These calculated values have been blurred a little, so none is exact

compound, symmetry, case, theory, remark, result
wurtzite GaN, P63mc, Fe on Ga's site next to interstitial F, approximate HSE06, Fe_Ga–F_i(+1) can rearrange into a lower defect; Fe_Ga–F_i can rearrange into a lower defect, (+1/0) defect level above the top of the valence band -0.03 eV
4H-SiC, "P6₃mc, No. 186", B at the Si position complexed with Sc at the Si position (B_Si–Sc_Si), approximate HSE06, -, (0/-1) defect level above the top of the valence band 1.17 eV
o-HfO₂, "Pca2₁, No. 29", Y at the Hf position complexed with H in an interstitial position (Y_Hf–Hᵢ), approximate HSE06, -, association energy (positive if bound) for (Y_Hf–Hᵢ)⁻² from Y_Hf⁻¹ + Hᵢ⁻¹ 0.04 eV
ZnO, -, Na at the Zn position complexed with Na at the Zn position (Na_Zn–Na_Zn), approximate HSE06, a level of Na_Zn may be missing, association energy (positive if bound) for Fermi energy at mid-gap -0.56 eV